These calculated values have been blurred a little, so none is exact

compound; symmetry; case; method; remark; result
InP; -; N-for-P substitution adjacent to interstitial H; approximate DFT-HSE06; at or just beyond a band edge in HSE06; (0/-) defect level above the top of the valence band 1.95 eV
Si; -; S-vacancy complex; approximate DFT-HSE06; the host may rearrange around v_Si(-2); complex binding energy (EF at the CBM, positive if bound) 2.43 eV
α-Al2O3; R-3c; Mg on Al's site next to Zn on Al's site; approximate DFT-HSE06; -; (+/0) defect level above the top of the valence band 0.54 eV
molybdenite (MoS2); P6_3/mmc; sulfur divacancy; approximate DFT-HSE06; "v_S–v_S(-3) has its parts in two layers; v_S–v_S(-4) has its parts in two layers; v_S–v_S(-4) may not be converged; at or just beyond a band edge in HSE06"; (3-/4-) defect level below the bottom of the conduction band -0.26 eV
BAs; F-43m; P migration by the interstitial mechanism, zinc-blende, charge +1; approximate DFT-r2SCAN; -; three-dimensional migration energy 1.34 eV
o-HfO2; Pca2_1; missing O atom adjacent to interstitial H; approximate DFT-HSE06; the atom fills the vacancy; complex binding energy (V_O^{0} + H_i^{+} → (V_O-H_i)^{+}, positive if bound) 2.81 eV
4H-SiC; -; B-for-C substitution adjacent to interstitial F; approximate DFT-HSE06; -; complex binding energy (B_C^{+} + F_i^{+} → (B_C-F_i)^{2+}, positive if bound) 2.53 eV
β-Si3N4; -; Mg-for-Si substitution adjacent to a P-for-Si substitution; approximate DFT-HSE06; -; (-/3-) defect level above the top of the valence band 4.27 eV
m-ZrO2; -; Al-for-Zr substitution adjacent to a C-for-O substitution; approximate DFT-HSE06; the host may rearrange around C_O(+4); complex binding energy (Al_Zr^{-} + C_O^{4+} → (Al_Zr-C_O)^{3+}, positive if bound) 3.22 eV
AlN; -; Sc-for-Al substitution adjacent to a Si-for-Al substitution; approximate DFT-HSE06; -; complex binding energy (neutral pair from neutral constituents, positive if bound) 0.54 eV
GaAs; -; S_i migration, neutral charge state; approximate DFT-r2SCAN; -; three-dimensional migration energy 1.01 eV
β-Ga2O3; C2/m; C on O's site next to F on O's site; approximate DFT-HSE06; "C_O–F_O(+6) may not be converged; C_O(+5) may not be converged"; complex binding energy (C_O^{5+} + F_O^{+} → (C_O-F_O)^{6+}, positive if bound) -1.3 eV
Ge; -; B_i migration, 1+ charge state; approximate DFT-HSE06; -; three-dimensional migration energy 1.24 eV
alpha-quartz SiO2; P3_221; Al-for-Si substitution adjacent to a C-for-O substitution; approximate DFT-HSE06; "Al_Si–C_O(-1) is lower with its parts further apart; Al_Si–C_O(-3) has rearranged away from the named sites; Al_Si–C_O(-3) may not be converged"; (-/3-) defect level above the top of the valence band 6.39 eV
h-BN; -; N-on-B antisite defect adjacent to a N-on-B antisite defect; approximate DFT-HSE06; the host may rearrange around N_B–N_B(-1); (0/-) defect level above the top of the valence band 4.45 eV
HfZrO4; Pc; Al on Hf's site next to Si on Hf's site, an ordered alloy; approximate DFT-HSE06; "the host may rearrange around Al_Hf–Si_Hf(+2); the host may rearrange around Al_Hf(+1)"; complex binding energy (Al_Hf^{+} + Si_Hf^{+} → (Al_Hf-Si_Hf)^{2+}, positive if bound) 0.06 eV
rhombohedral LaAlO3; -; N-for-O substitution adjacent to a missing O atom; approximate DFT-HSE06; N_O–v_O(+5) may not be converged; (5+/3+) defect level above the top of the valence band 0.55 eV
wurtzite GaN; P63mc; Al on Ga's site next to Si on Ga's site; approximate DFT-HSE06; -; complex binding energy (neutral pair from neutral constituents, positive if bound) 0.87 eV
cubic Y2O3; Ia-3; Al-for-Y substitution adjacent to an Al-for-Y substitution; approximate DFT-HSE06; -; complex binding energy (neutral pair from neutral constituents, positive if bound) -0.04 eV
Au; Fm-3m; Nb migration by the vacancy mechanism, fcc, on Au's site, paired with a vacancy of Au; approximate DFT-r2SCAN; -; three-dimensional migration energy 1.26 eV
ZnO; -; In-for-Zn substitution adjacent to a missing O atom; approximate DFT-HSE06; -; complex binding energy (neutral pair from neutral constituents, positive if bound) 0.21 eV
SnO; P4/nmm; vacancy-assisted diffusion of substitutional C on O sites, tetragonal, neutral charge state; approximate DFT-r2SCAN; -; Em in the (0 0 1) plane 1.48 eV
MgO; -; Pt_i migration, neutral charge state; approximate DFT-r2SCAN; -; three-dimensional migration energy 0.69 eV
LiTaO3; R3c; Co_i migration, rhombohedral, 1+ charge state, unpaired electrons: 2; approximate DFT-r2SCAN; -; Em in the (0 0 1) plane 1.26 eV